Estimates from a network trained on simulations for known or invented materials (not first-principles results)

According to ML-r²SCAN, RuGa on a Si(111) substrate has an interfacial energy σ of -0.05 J/m^2.
According to ML-r2SCAN with HSE06 band edges, Ni3B on β-Ga2O3(100) (remark: this method failed a lab check) has an electron injection barrier of 0.37 eV.
According to an ML model of a dielectric-dependent hybrid with spin–orbit coupling, the PbTi$_{0.5}$Sn$_{0.5}$O$_{3}$–Sr$_{0.5}$Ba$_{0.5}$TiO$_{3}$ heterointerface, strained to AgNbO$_{3}$ (001) (remark: this method failed a lab check) has a valence band offset E$_{v}$(PbSn$_{0.5}$Ti$_{0.5}$O$_{3}$) − E$_{v}$(Ba$_{0.5}$Sr$_{0.5}$TiO$_{3}$) of 0.55 eV.
According to ML-r2SCAN+rVV10, a-Hf$_{26.5}$Mg$_{10.3}$O$_{63.2}$ (remark: a learned potential made the glass) has an E-modulus of 147 GPa.
According to ML-RPBE, orthorhombic Bi1 W1 Zn1 (210) (No. 62) has a ΔE_H (RPBE) of -0.30 eV.
At the ML-r2SCAN+rVV10 with HSE06 band edges level, F at an interstitial site (F$_{\mathrm{i}}$) in orthorhombic Ba2 Sb2 Zn1 (No. 72) (at the chemical potential limit most favorable to the defect) (remark: further charges may be stable) shows a defect formation enthalpy with the Fermi energy at midgap of 0.90 eV.
According to ML-r²SCAN, triclinic Cu1 Ga7 O28 Si8 (No. 1) has an E$_{f}$ of -2.45 eV per atom.
At the ML-r2SCAN+rVV10 level, the Si-terminated RuSi(111)/Sc(0001) interface (remark: this method failed a lab check) shows an interface separation energy of 3.95 J/m^2.
According to an ML model of the study of adsorption in HSE06+D4 (starting from r2SCAN's structures), the (331) surface of Sr6Si2O9S (Fm-3m) has a hydrogen adsorption energy E$_{ads}$ at the HSE06-D4 level of -1.30 eV.
At the ML-r2SCAN+D3 level, amorphous germanium-tellurium-sulfur (27 at.% Ge, 29 at.% Te and 44 at.% S) (remark: a learned potential made the glass) shows an E$_{form}$ of -0.15 eV per atom.
According to ML-r²SCAN, crystalline CoZn/a-HfSiO$_{4}$ (remark: a learned potential made the glass) has an unrelaxed work of separation of 0.62 J/m^2.
At the ML-HSEsol level, Pb8CrZr7O24 (Pm-3m) shows an estimated band gap of 1.58 eV.